| formula | space group | case | functional | remark | result |
|---|---|---|---|---|---|
| TiZr$_3$Zn$_4$O$_{12}$ | No. 157 | - | ML-GW (G0W0@r2SCAN) | - | estimated energy band gap 5.19 eV |
| YGa$_6$ in contact with SiGe (001) | - | - | ML-r2SCAN with HSE06 band edges | this method failed a lab check | n-type Schottky barrier 0.42 eV |
| LaGaO3 | Pm-3m | O migration by the vacancy mechanism, charge: -2, path: the easiest | ML-r2SCAN on a learned potential's paths | - | migration energy barrier 0.32 eV |
| CoSi (001)/Ir (001) interface | - | - | ML-r2SCAN+rVV10 | this method failed a lab check | reversible work per unit area to separate the interface into two free surfaces 4.88 J m-2 |